Task: estimate the ML-r2SCAN result for Cs2MgSnS4 [P2/m].
Answer: high-frequency dielectric constant 5.0